Estimated by a model fitted to DFT

- α-quartz O2Si, diffusion of interstitial bromine, 1+ charge state: estimated r2SCAN migration barrier 0.54 eV
- bulk 2H-Se2W, diffusion of interstitial antimony, 1+ charge state: surrogate r2SCAN migration barrier 1.12 eV
- α-quartz GeO2, diffusion of interstitial molybdenum, 2+ charge state: estimated r2SCAN migration barrier 1.34 eV
- zincblende CdTe, diffusion of interstitial manganese, 1+ charge state: ML-estimated r2SCAN migration barrier 0.49 eV
- rocksalt NTi, diffusion of titanium-site phosphorus via titanium vacancies: ML-r2SCAN migration barrier 3.54 eV
- zincblende GaSb, diffusion of interstitial beryllium, 2+ charge state: ML-predicted r2SCAN migration barrier 0.51 eV
- tetragonal O2Zr, diffusion of zirconium-site iron via zirconium vacancies, 5- charge state: estimated r2SCAN migration barrier 2.8 eV
- wurtzite BeO, diffusion of interstitial chromium, 2+ charge state: ML-estimated r2SCAN migration barrier 1.88 eV